Values estimated by a neural network (not simulated directly)

Formula & Symmetry & System & Method & Remark & Result \\
\hline
amorphous aluminum silicon yttrium oxynitride (Si/(Al+Si+Y) = 0.31, Y/(Al+Si+Y) = 0.2, N/(N+O) = 0.22) & - & - & ML-r²SCAN & a learned potential made the glass & estimated E$_g$ (with band tails) 3.54 eV \\
Hf$_4$H$_5$O$_4$ClS & P$\bar{1}$, no. 2 & - & ML-r2SCAN+rVV10 & - & hole effective mass m$_p$* 1.26 m0 \\
Rb6Zr3Zn16As4S35 & P3m1 & - & ML-r²SCAN & - & bulk modulus B$_0$ 36.2 GPa \\
Pt$_5$Se$_4$(001) [P2$_1$/c]/Ag(111) [Fm$\bar{3}$m] stack & - & - & ML-r2SCAN+rVV10 & this method failed a lab check & ideal work of separation 1.51 J/m^2 \\
Ta$_3$Mg$_2$Bi$_3$O$_{14}$(01$\bar{2}$) surface & P1, no. 1 & from the bulk band edges & ML-HSE06 & - & ionization energy 7.44 eV \\
HfO$_2$(11$\bar{1}$) [P2$_1$/c]/CuGaTe$_2$(110) [I$\bar{4}$2d] stack & - & - & ML-r2SCAN+rVV10 & this method failed a lab check & ideal work of separation 0.57 J/m^2 \\
Ga$_5$Rh$_4$Ti(01$\bar{1}$3) surface & P$\bar{3}$m1, no. 164 & - & ML-r²SCAN & - & surface formation energy 1.35 J/m^2 \\
In in an hcp Co matrix (T = 550 K) & - & - & ML-r²SCAN & - & segregation free energy at grain boundaries (ΔF$_{seg}$) -0.59 eV \\